Mg4Co2Bi5 (space group P2/m); ML-r²SCAN+rVV10; cohesive energy with spin-orbit coupling 2.5 eV/atom
Pd$_{8}$Ga$_{2}$B (space group C2/m, monoclinic); ML-DFT (r2SCAN); cohesive energy with spin-orbit coupling 4.5 eV/atom
ScAlPd3C (space group Cmcm); ML-DFT (r2SCAN); cohesive energy with spin-orbit coupling 5.2 eV/atom
Sr$_{2}$MgO$_{3}$Si$_{4}$ (space group P$\bar{4}$m2, tetragonal); ML-DFT (r2SCAN); cohesive energy with spin-orbit coupling 4.9 eV/atom
ScInGa3Si56Ag3 (space group R-3m); ML-DFT (r2SCAN); cohesive energy with spin-orbit coupling 4.4 eV/atom
Sc$_{3}$Bi$_{3}$B$_{8}$Br$_{10}$ (space group P$\bar{1}$, triclinic); ML-r²SCAN+rVV10; cohesive energy with spin-orbit coupling 4.5 eV/atom
Li$_{6}$ZrNb$_{4}$PtO$_{16}$ (space group P2$_{1}$, monoclinic); ML-DFT (r2SCAN); cohesive energy with spin-orbit coupling 5.9 eV/atom
Al$_{2}$Co$_{2}$SiRu$_{2}$Pt (space group F$\bar{4}$3m, cubic); ML-DFT (r2SCAN); cohesive energy with spin-orbit coupling 5.4 eV/atom
AuSeBr (space group Pnma, orthorhombic); ML-r²SCAN+rVV10; cohesive energy with spin-orbit coupling 2.8 eV/atom
Hf$_{3}$Mn$_{2}$In$_{5}$Fe$_{2}$Ir$_{12}$ (space group P$\bar{6}$m2, hexagonal); ML-DFT (r2SCAN); cohesive energy with spin-orbit coupling 5.5 eV/atom
Cr$_{16}$Ag$_{3}$Ge$_{3}$W$_{2}$Au$_{12}$ (space group P4mm, tetragonal); ML-DFT (r2SCAN); cohesive energy with spin-orbit coupling 3.8 eV/atom
SrLa$_{3}$YSn$_{10}$Ir (space group P6$_{3}$/mmc, hexagonal); ML-r²SCAN+rVV10; cohesive energy with spin-orbit coupling 4.3 eV/atom